ML-r²SCAN+rVV10 with HSE06 band edges gives Pbcm PbO(100) on Pbcn MgTe2O5(001) a valence band step from MgTe2O5 to PbO of -0.5 eV.
ML-r²SCAN gives Al alloyed with Mo (T = 400 K) a grain boundary segregation free energy of -0.4 eV.
ML-r²SCAN+rVV10 gives ML indium monoselenide/zinc (0001) an unrelaxed work of adhesion of 0.3 J/m².
ML-r²SCAN with HSE06 band edges gives a Si atom occupying an As lattice site in rhombohedral Sr3(AsO4)2 (strontium arsenate) (R-3m) (remark: further charges may be stable) a (0/1-) charge transition level above the VBM of 1.6 eV.
ML-r²SCAN+rVV10 and HSE06 gives trigonal Mn2SrSb2 (P-3m1) an optical dielectric constant of 9.
ML-r²SCAN predicts that AlGaN2 (0001) covered by trinickel boride has an interface energy E_int of 1.9 J/m².
an ML model of a dielectric-dependent hybrid+SOC gives KTa0.25Nb0.75O3/BaSn0.5Ti0.5O3 (substrate: KNbO3(001)) (remark: this method failed a lab check) a conduction band step from KTa0.25Nb0.75O3 to BaSn0.5Ti0.5O3 of 1.8 eV.
ML-HSE06+SOC gives In0.1875Al0.8125As/In0.875Ga0.125As0.1875P0.8125 (substrate: GaAs(001)) (remark: this method failed a lab check) a conduction band step from In0.1875Al0.8125As to In0.875Ga0.125As0.1875P0.8125 of -0.4 eV.